Estimates from a network trained on simulations for known or invented materials (not calculations).

interface of Ga0.875In0.125P with Ga0.8125In0.1875P on a (001) GaP substrate by ML-HSE06 + spin-orbit coupling (remark: this method failed a lab check) → valence band offset ΔE_v (positive if lower in the second layer) 0.0 eV
interface of InP0.125As0.875 with AlSb0.5As0.5 on a (001) InP substrate by ML-HSE06 + spin-orbit coupling (remark: this method failed a lab check) → valence band offset ΔE_v (positive if lower in the second layer) 0.1 eV
interface of Ga0.3125Al0.6875Sb with InAs on a (110) GaSb substrate by ML-HSE06 + spin-orbit coupling (remark: this method failed a lab check) → valence band offset ΔE_v (positive if lower in the second layer) 0.4 eV
interface of AlSb0.75As0.25 with In0.4375Al0.5625As0.75Sb0.25 on a (001) ZnSe substrate by ML-HSE06 + spin-orbit coupling (remark: this method failed a lab check) → valence band offset ΔE_v (positive if lower in the second layer) 0.2 eV
InP/Al0.375Ga0.625As0.0625Sb0.9375 on GaSb(001) by ML-HSE06 + spin-orbit coupling (remark: this method failed a lab check) → valence band offset ΔE_v (positive if lower in the second layer) -0.6 eV
Al0.125Ga0.875As0.375Sb0.625/In0.5Al0.375Ga0.125As on Ge(110) by ML-HSE06 + spin-orbit coupling (remark: this method failed a lab check) → valence band offset ΔE_v (positive if lower in the second layer) 0.8 eV
interface of Ga0.4375In0.5625As with Al0.625In0.375Sb on a (001) InP substrate by ML-HSE06 + spin-orbit coupling (remark: this method failed a lab check) → valence band offset ΔE_v (positive if lower in the second layer) -0.7 eV
interface of GaP with Al0.25Ga0.75As0.0625P0.9375 on a (110) Ge substrate by ML-HSE06 + spin-orbit coupling (remark: this method failed a lab check) → valence band offset ΔE_v (positive if lower in the second layer) 0.1 eV
interface of Sn0.09375Ge0.90625 with In0.125Al0.75Ga0.125P on a (001) Ge substrate by ML-HSE06 + spin-orbit coupling (remark: this method failed a lab check) → valence band offset ΔE_v (positive if lower in the second layer) 1.5 eV
interface of GaAs with Ge0.90625Si0.09375 on a (001) AlAs0.75P0.25 substrate by ML-HSE06 + spin-orbit coupling (remark: this method failed a lab check) → valence band offset ΔE_v (positive if lower in the second layer) -0.5 eV
interface of Ga0.75Al0.25As with Al0.1875Ga0.8125As0.75Sb0.25 on a (001) GaAs substrate by ML-HSE06 + spin-orbit coupling (remark: this method failed a lab check) → valence band offset ΔE_v (positive if lower in the second layer) -0.4 eV
interface of Ga0.4375In0.5625Sb with MgTe0.875Se0.125 on a (110) MgTe substrate by ML-HSE06 + spin-orbit coupling (remark: this method failed a lab check) → valence band offset ΔE_v (positive if lower in the second layer) 1.6 eV
interface of Hg0.6875Zn0.1875Cd0.125Te with CdTe on a (001) Hg0.625Mg0.375Te substrate by ML-HSE06 + spin-orbit coupling (remark: this method failed a lab check) → valence band offset ΔE_v (positive if lower in the second layer) 0.3 eV
interface of In0.375Ga0.625As0.0625Sb0.9375 with Cd0.3125Hg0.6875S on a (001) ZnS0.25Te0.75 substrate by ML-HSE06 + spin-orbit coupling (remark: this method failed a lab check) → valence band offset ΔE_v (positive if lower in the second layer) 1.5 eV
interface of InAs with Ga0.5In0.5As on a (001) Al0.1875Ga0.8125P substrate by ML-HSE06 + spin-orbit coupling (remark: this method failed a lab check) → valence band offset ΔE_v (positive if lower in the second layer) 0.2 eV
interface of In0.25Al0.75As0.875P0.125 with Zn0.4375Cd0.5625S0.6875Se0.3125 on a (001) GaAs0.4375P0.5625 substrate by ML-HSE06 + spin-orbit coupling (remark: this method failed a lab check) → valence band offset ΔE_v (positive if lower in the second layer) 1.0 eV